crystal & functional & remark & result \\
\hline
GaSb0.6875As0.3125/In0.6875Ga0.3125P0.3125Sb0.6875 on In0.75Ga0.25As(001) & ML-HSE06+SOC & this method failed a lab check & barrier height for electrons going from GaAs0.3125Sb0.6875 to In0.6875Ga0.3125P0.3125Sb0.6875 -0.11 eV \\
In0.5625Al0.4375As0.9375Sb0.0625/InP0.5As0.5 on GaAs(110) & ML-HSE06+SOC & this method failed a lab check & barrier height for electrons going from In0.5625Al0.4375As0.9375Sb0.0625 to InAs0.5P0.5 -0.25 eV \\
GaAs/In0.0625Al0.875Ga0.0625P on Si0.5Ge0.5(001) & ML-HSE06+SOC & this method failed a lab check & barrier height for electrons going from GaAs to In0.0625Al0.875Ga0.0625P -0.31 eV \\
In0.1875Ga0.8125As0.0625Sb0.9375/In0.25Al0.75As on In0.375Ga0.625As(001) & ML-HSE06+SOC & this method failed a lab check & barrier height for electrons going from In0.1875Ga0.8125As0.0625Sb0.9375 to In0.25Al0.75As 0.10 eV \\
In0.9375Al0.0625As0.125P0.875/In0.75Al0.25As on InP(001) & ML-HSE06+SOC & this method failed a lab check & barrier height for electrons going from In0.9375Al0.0625As0.125P0.875 to In0.75Al0.25As -0.14 eV \\
In0.6875Ga0.3125As0.4375P0.5625/GaSb on InP(110) & ML-HSE06+SOC & this method failed a lab check & barrier height for electrons going from In0.6875Ga0.3125As0.4375P0.5625 to GaSb 0.58 eV \\
In0.4375Al0.5Ga0.0625P/Ge0.875Si0.125 on GaAs(001) & ML-HSE06+SOC & this method failed a lab check & barrier height for electrons going from In0.4375Al0.5Ga0.0625P to Si0.125Ge0.875 -0.05 eV \\
InAs/Al0.4375Ga0.5625As0.125Sb0.875 on GaSb(001) & ML-HSE06+SOC & this method failed a lab check & barrier height for electrons going from InAs to Al0.4375Ga0.5625As0.125Sb0.875 1.18 eV \\
InP0.625As0.375/InP0.75As0.25 on GaSb(001) & ML-HSE06+SOC & this method failed a lab check & barrier height for electrons going from InAs0.375P0.625 to InAs0.25P0.75 0.06 eV \\
In0.25Al0.3125Ga0.4375As/In0.125Al0.5625Ga0.3125As0.5P0.5 on Al0.375Ga0.625P(001) & ML-HSE06+SOC & this method failed a lab check & barrier height for electrons going from In0.25Al0.3125Ga0.4375As to In0.125Al0.5625Ga0.3125As0.5P0.5 -0.10 eV \\
Ge0.625Si0.375/Si0.6875Ge0.28125Sn0.03125 on Ge(001) & ML-HSE06+SOC & this method failed a lab check & barrier height for electrons going from Si0.375Ge0.625 to Si0.6875Ge0.28125Sn0.03125 -0.26 eV \\
Ga0.25In0.75As/In0.5Ga0.5As0.8125P0.0625Sb0.125 on In0.25Ga0.75As(110) & ML-HSE06+SOC & this method failed a lab check & barrier height for electrons going from In0.75Ga0.25As to In0.5Ga0.5As0.8125P0.0625Sb0.125 0.18 eV \\
In0.125Al0.5Ga0.375Sb/InAs on In0.875Al0.125As(001) & ML-HSE06+SOC & this method failed a lab check & barrier height for electrons going from In0.125Al0.5Ga0.375Sb to InAs -1.29 eV \\
Ga0.125In0.875As/Mg0.5Cd0.5Se on InP(001) & ML-HSE06+SOC & this method failed a lab check & barrier height for electrons going from In0.875Ga0.125As to Cd0.5Mg0.5Se 0.64 eV \\
AlP/Al0.75Ga0.25As on Al0.4375Ga0.5625P(001) & ML-HSE06+SOC & this method failed a lab check & barrier height for electrons going from AlP to Al0.75Ga0.25As 0.25 eV \\
Si0.09375Ge0.90625/In0.3125Ga0.6875P on GaAs(001) & ML-HSE06+SOC & this method failed a lab check & barrier height for electrons going from Si0.09375Ge0.90625 to In0.3125Ga0.6875P 0.24 eV \\